Properties predicted by machine learning for known or invented materials (not simulated directly).

With ML-r2SCAN meta-GGA, we obtain for the ZnGa2SnP4(100) surface (I-4) an adsorption energy of H by r2SCAN of -0.34 eV.
Calculations on a palladium ditelluride contact to 1L-PbI2 with ML-r²SCAN+rVV10 yield a unrelaxed work of separation of 0.20 J/m².
Calculations on the Sc2GaN(10-11) surface (P63/mmc) with ML-r²SCAN+rVV10 yield a surface energy of 1.59 J/m2.
Calculations on the tetragonal NbPd3(001)/bcc niobium(110) interface with ML-r²SCAN+rVV10 (remark: this method failed a lab check) yield a work of separation of 4.80 J/m².
With ML-r2SCAN meta-GGA, we obtain for the AlNbO4(110) surface (P2/c) an ionization energy of 7.78 eV.
Calculations on amorphous 37Al2O3–50.7HfO2–12.3CaO (mol%) with ML-r²SCAN+rVV10 (remark: a learned potential made the glass) yield a Young's modulus of 141 GPa.
Calculations on the Lu3Si5/cadmium selenide (10-10) metal-semiconductor junction with ML-r2SCAN meta-GGA yield an interface energy of -0.64 J/m².
With ML-r²SCAN+U, we obtain for IrIn3O9 (Cc) a mean electron effective mass of 4.3 m_e.
Calculations on ThSe2 (P-62m) with ML-r²SCAN+rVV10 yield a formation energy of -2.04 eV/atom.
With ML-HSE06 on a learned potential's paths, we obtain for Cs migration by the vacancy mechanism in Cs2PbCd2Se4 (C2/m) (charge: 1, path: the easiest) a migration barrier of 0.67 eV.
With ML-r²SCAN with hybrid band edges, we obtain for amorphous Sc0.8Lu0.2O1.5 on GaN (remark: a learned potential made the glass; this method failed a lab check) an electron barrier of 1.66 eV.
With ML-r2SCAN meta-GGA, we obtain for BaTiGeSi2O9 (Ama2) a static dielectric constant of 10.7.
Calculations on MnSnVO6 (Pba2) with ML-r²SCAN+U yield a bulk modulus of 189 GPa.
Calculations on HfGeSi2O8 (I-4m2) with ML-r2SCAN meta-GGA (remark: without LO-TO splitting) yield a highest zone-center phonon frequency of 1049 cm-1.
With ML-r2SCAN meta-GGA, we obtain for SnSiF6 (C2/c) a hole mass of 3.3 m_e.
Calculations on the orthorhombic V3B4(001)/tetragonal Si3Ge(112) [diamond structure (110)] interface with ML-r²SCAN+rVV10 (remark: this method failed a lab check) yield a work of separation of 3.79 J/m².
With ML-r²SCAN+rVV10, we obtain for K6SiH3Br5 (P3m1) an estimated band gap of 3.40 eV.
With ML-r²SCAN+rVV10, we obtain for C10H17Br2Ge3 (P21) a mean electron effective mass of 2.71 m_e.
Calculations on the Pu2C3-type yttrium sesquicarbide (110)/monoclinic gallium oxide (100) interface with ML-r²SCAN+rVV10 (remark: this method failed a lab check) yield a work of separation of 1.69 J/m².
With ML-r2SCAN meta-GGA, we obtain for BaSbF5 (Pbcm) an estimated band gap of 5.36 eV.
With ML-r2SCAN meta-GGA, we obtain for CaY2Te4 (R-3m) an estimated band gap of 1.52 eV.
With ML-r2SCAN meta-GGA, we obtain for In3Fe3Tc2O16 (C2) a bulk modulus of 136 GPa.
Calculations on the Sc3RuC4/silicon(001) metal-semiconductor junction with ML-r²SCAN with HSE06 band edges (remark: this method failed a lab check) yield an electron barrier of 0.20 eV.
Calculations on the FeAlF6(11-20) surface (R-3) (from the bulk band edges) with ML-HSE06 hybrid DFT yield an ionization energy of 12.06 eV.
With ML-r²SCAN+rVV10, we obtain for amorphous Ga19Ge12Se69 (remark: a learned potential made the glass) a formation energy of -0.33 eV/atom.
Calculations on the Bi2MoO5(100) surface (P21/c) with ML-r²SCAN+rVV10 yield a surface energy of 0.51 J/m2.
Calculations on GaTe2SeF13 (Fm-3m) with ML-HSE06 hybrid DFT yield an electronic permittivity of 2.26.
Calculations on the PdZn/6H-SiC(0001) metal-semiconductor junction with ML-r²SCAN with HSE06 band edges (remark: this method failed a lab check) yield an electron barrier of 1.43 eV.
With ML-r2SCAN meta-GGA, we obtain for crystalline TcC on amorphous HfSiO4 with 7 O/nm² between them (remark: a learned potential made the glass; this method failed a lab check) an effective work function of 4.96 eV.
With ML-r²SCAN+rVV10 with HSE06 band edges, we obtain for hexagonal boron nitride (0001) deposited on antiperovskite Na3OCl(100) a valence offset (film less substrate) of -1.29 eV.
With ML-r2SCAN meta-GGA, we obtain for SrYPd2P2 (Pm) a phonon-limited resistivity at 300 K of 38.0 μΩ cm.
Calculations on the (01-15) surface of Y2SiIr4Pd (R-3m) with ML-r²SCAN+rVV10 yield a surface energy of 2.04 J/m2.